Approximate values from a learned model for known or invented materials (not calculations):

Ti4CoTe5C2 (space group Fmm2); ML-r²SCAN+rVV10; predicted VBM–CBM gap 0.0 eV
Cd₃Ru on top of ZrO₂; ML-r2SCAN (remark: a learned potential made the glass); W_sep (unrelaxed) 0.6 J/m2
Zr3Ni3C5 (space group P63/mmc); ML-r²SCAN+rVV10; formation energy from the elements -0.5 eV per atom
SrZrO₃–RbSbO₃ heterointerface, pseudomorphic on BaSnO₃(001); an ML model of a dielectric-dependent hybrid+SOC (remark: this method failed a lab check); VBO (SrZrO₃ − RbSbO₃) -0.4 eV
TaIrGe (space group Pnma, orthorhombic); ML-r2SCAN; shear modulus 104 GPa
Sc2Nb12Ge3B4 (space group P-3m1); ML-r2SCAN; formation energy from the elements -0.5 eV per atom
GdYBr₃ (space group C2/m, monoclinic); ML-PBEsol+U (remark: without LO-TO splitting); top zone-centre optical mode 213 cm^-1
SrGa₂S₄(010) surface (space group Cccm, orthorhombic), from the bulk band edges; ML-HSE06; IP 5.0 eV
PbTeI₆(112̄2) surface (space group P3̄1c, trigonal); ML-r²SCAN+rVV10; IP 6.2 eV
Fe(110)/GeS monolayer contact; ML-r²SCAN+rVV10 with HSE06 band edges (remark: this method failed a lab check); Schottky barrier Φ_n 1.1 eV
Cu₂ZnTiSe₄(221) surface (space group P4̄2m, tetragonal); ML-r²SCAN+rVV10; IP 5.3 eV
TiP on AlGaN2(000-1); ML-r2SCAN; interface energy E_int 0.2 J/m2
Cs₃SmP₂S₈ (space group P2₁/c, monoclinic); ML-r²SCAN and r²SCAN+rVV10; ion-clamped dielectric constant 4.0
Ca₂GeN₄ (space group Fmmm, orthorhombic); ML-r²SCAN, without spin-orbit coupling, over all directions; effective mass of electrons 0.6 m0
Se₄₆As₂₁Te₂₁Si₁₂ glass; an ML model of a learned potential; density (d) 4.2 g/cm3
MgNi₅As₄ (space group I4/mmm, tetragonal); ML-r²SCAN+rVV10; plasma energy 4.7 eV
S₄₅As₃₅Si₁₁Ag₉ glass; ML-r2SCAN (remark: a learned potential made the glass); low-frequency dielectric constant 12
ZrSn₃HgPt₃ (space group P4₂/mnm, tetragonal); ML-r²SCAN+rVV10; predicted VBM–CBM gap 0.0 eV
Pmmn CuTe(001) on P4̄m2 InGaP₂(100) [zincblende (110)]; ML-r²SCAN+rVV10 with HSE06 band edges (remark: this method failed a lab check); Schottky barrier Φ_n 1.2 eV
I4₁/amd TiO₂(112) with a Pnma YF₃(010) overlayer; ML-r²SCAN+rVV10 with HSE06 band edges; VBO (YF₃ − TiO₂) -2.6 eV
Nb₃Rh on top of AlN(0001); ML-r2SCAN; interface energy E_int 2.3 J/m2
Zr₅Sn₃(101̄3) surface (space group P6₃/mcm, hexagonal); ML-r2SCAN; work function 3.8 eV
AgTiOF3 (space group P21); ML-r²SCANh; static dielectric constant ε_0 17
Mg₃RhN (space group Pm3̄m, cubic), N vacancy hopping, path: the easiest; ML-r²SCAN on a learned potential's paths; activation energy for migration 2.9 eV